# Predictions of a model fitted to DFT for materials that may not exist

ML-r2SCAN+rVV10 with HSE06 band edges gives K(110) on BN(110) (zinc blende structure) an E_c − E_F at the interface of 1.1 eV.

ML-DFT-r2SCAN predicts that Mg2Nb2O7 (P-1) (at 300 K) has an isotopically pure lattice thermal conductivity of 3 W m⁻¹ K⁻¹.

ML-r2SCAN+rVV10 predicts that amorphous N94Al6 oxide (remark: a learned potential made the glass) has a modulus of elasticity in tension of 38 GPa.

ML-DFT-r2SCAN gives Ag at infinite dilution in molybdenum (Mo) an enthalpy of dissolution of the solute from its elemental form of 2.0 eV.

ML-DFT-r2SCAN predicts that DySiPtRh2 (P4mm) (remark: without LO-TO splitting) has a top zone-centre optical mode of 398 cm⁻¹.

ML-r2SCAN+rVV10 with HSE06 band edges predicts that the Nb(100) [Im-3m]/CuAlO2(01-12) [R-3m] interface (remark: this method failed a lab check) has an E_c − E_F at the interface of 1.3 eV.

ML-DFT-HSE06 gives amorphous tantalum silicon aluminum oxide (Ta0.43Si0.33Al0.24O2.095) (remark: a learned potential made the glass) an estimated band gap (tail states included) of 4.9 eV.

ML-r2SCAN+rVV10 gives C21H14BrFO2 (P-1) a formation energy from the elements of -0.1 eV/atom.

ML-r2SCAN+U predicts that orthorhombic TiAg5Cl8 (#65) has a formation energy from the elements of -1.0 eV/atom.

ML-DFT-r2SCAN gives cubic IrNbTaTi (#216) a bulk elastic modulus of 221 GPa.

ML-DFT-r2SCAN predicts that Cr3Ni2Ir3B (P-62m) has an ω_p of 2.5 eV.

ML-r2SCAN+rVV10 gives amorphous Si76Co17Hf7 oxynitride with 7% N (remark: a learned potential made the glass) a modulus of elasticity in tension of 78 GPa.

ML-HSE06 with spin–orbit coupling predicts that InP/In0.4375Ga0.5625As on In0.9375Al0.0625As(110) (remark: this method failed a lab check) has a CBM of In0.4375Ga0.5625As relative to InP of -0.4 eV.

ML-DFT-HSE06 gives trigonal ordered RbTe0.5S1.5 (#150) an estimated band gap of 3.0 eV.

ML-DFT-r2SCAN gives the (023) surface of Ba6AsS4 (Cmcm) a surface energy σ of 0.5 J/m2.

ML-DFT-r2SCAN gives tetragonal Al2SrSi2 (#139) a room-temperature resistivity of 38 μΩ-cm.